Machine-learning estimates for known or invented materials:

Calculations on Fe51Co29B13C7 metallic glass with ML-r2SCAN (remark: a learned potential made the glass) yield a density of 7.69 g cm⁻³.
With ML-r2SCAN+rVV10, we obtain for monoclinic TlIn3S5 (C2) a bulk modulus K of 27.8 GPa.
Calculations on monoclinic Bi2CdTe4 (P2) with ML-HSE06 yield a high-frequency dielectric constant of 17.3.
Calculations on the β-AlxIn1−xGaO3 (x = 0.5)/β-Al0.25In0.25Ga1.5O3 interface on a (010) β-Al0.25In0.25Ga1.5O3 substrate with an ML model of a dielectric-dependent hybrid + spin-orbit coupling (remark: this method failed a lab check) yield a CBO (β-Al0.25In0.25Ga1.5O3 relative to β-Al0.5In0.5GaO3) of 0.08 eV.
With ML-r2SCAN, we obtain for tetragonal Fe4Cu3AgP4O16 (I-4) an electron band mass of 0.94 m₀.
With ML-r2SCAN, we obtain for trigonal Mg3Si3SeO8 (P3m1) a ΔEf of -2.75 eV per atom.
With ML-HSE06 + spin-orbit coupling, we obtain for the InxGa1−xAs (x = 0.625)/In0.8125Al0.1875As0.875Sb0.125 interface on a (001) InP substrate (remark: this method failed a lab check) a VBO (In0.625Ga0.375As relative to In0.8125Al0.1875As0.875Sb0.125) of -0.16 eV.
With ML-r2SCAN+rVV10, we obtain for Fr4Ge4Te2Se3O (P21/c) (remark: without LO-TO splitting) an ω_max(Γ) of 569 cm⁻¹.
With ML-r2SCAN, we obtain for the (10-14) surface of Zn22Co7Ni5Pt6 (R3) a surface formation energy of 1.57 J/m2.
Calculations on non-crystalline Y25.6Si12O62.4 with ML-r2SCAN (remark: a learned potential made the glass) yield an estimated bandgap with tail states of 4.43 eV.
Calculations on nickel oxide (100)/NaHoS2(10-14) with ML-r2SCAN+rVV10 with HSE06 band edges (remark: 4f levels left out) yield a VBO (NiO relative to NaHoS2) of -0.17 eV.
Calculations on a (011)-oriented triclinic CuCaP2O7 surface (P-1) with ML-r2SCAN+U+rVV10 yield an ionization energy of 7.10 eV.